Estimates, from a fitted model

For each compound: ML-estimated band gap [eV]; ML-estimated incompressibility [GPa]; ML-estimated coefficient of thermal expansion [10⁻⁶/K]
Tl2PO3, 3.38, 22, 22.4
Zn0.74Hg0.26Te, 1.26, 47, 7.6
Sc2Mn4Cu3O13, 1.13, 160, 8.9
SrGeP1.8As0.2O8, 5.91, 79, 8.8
RbSe2H3 (Cmc21), 3.86, 9, 28.9
InKO8Se3, 4.53, 27, 24.2
AgHg2GaSe4, 0.61, 50, 5.0
Ce2S2.94Se0.06, 1.60, 74, 13.6